A fitted model's guesses

We ran an ML model of the study of adsorption in HSE06 (starting from r²SCAN+rVV10's structures) on a (20-1) slab of monoclinic La2PtBe3 in Cm and found that its HSE06 adsorption energy of S is -3.25 eV.

When monoclinic InIF in Pm is calculated with ML-r²SCAN+rVV10, the hole effective mass m_h* is 0.91 m0.

When the dilute limit of Ir doping in cubic Fe in Im-3m is calculated with ML-r²SCAN, the solution energy E_sol (elemental solute reference) is -0.12 eV.

We ran ML-r²SCAN+rVV10 on a (100) slab of orthorhombic AgCuWTe4 in I222 and found that its surface formation energy is 0.28 J m⁻².

We ran ML-r²SCAN on a pair of Ga_Pd and Pd_Ga antisite defects in orthorhombic LaPdGa in Pnma (charge: 0) and found that its E_f (close antisite pair) is 0.58 eV.

We ran ML-r²SCAN on a (11-26) slab of rhombohedral Pt3Fe2 in R32 and found that its surface formation energy is 1.85 J m⁻².

When Er(O2)F4 in P-1 is calculated with ML-HSE06 (remark: 4f levels left out), the estimated E_g is 2.14 eV.

When Dy3P in Pmc21 is calculated with ML-r²SCAN, the heat of formation is -0.90 eV per atom.